ML estimates (not simulated directly):

ML-r2SCAN shifted to the HSE06 gap gives CuRhZrO6 (space group P42nm) an α_direct at λ = 589 nm of 52.9 per μm.